Machine-learning estimates, not calculations

zinc-blende ZnTe [F$\bar{4}$3m, No. 216], migration of the C interstitial, charge state +2 by surrogate DFT (r2SCAN) => migration barrier 0.72 eV